Compound  Symmetry  Functional  Remark  Result
Ta2Se on top of In2AsP(001)  -  ML-DFT (r2SCAN)  -  interface energy E_int 0.20 J m⁻²
Ru6Cu3Mg3LiSe18  C2/m  ML-DFT (r2SCAN)  -  bulk modulus B_0 81 GPa
Cs6P6Ir7Br3Cl4  Cmce  ML-r²SCAN+rVV10  without LO-TO splitting  highest phonon wavenumber at q = 0 (without LO–TO splitting) 477 1/cm
Nb(110) on RuSi(110) (caesium chloride structure)  -  ML-r²SCAN+rVV10  this method failed a lab check  reversible work per unit area to separate the interface into two free surfaces 4.43 J m⁻²